At the ML-r2SCAN level, Zn₂IrFe (I4̄m2) shows a bulk resistivity times mean free path along the axis where the product is largest of 16 ×10⁻¹⁶ Ω m².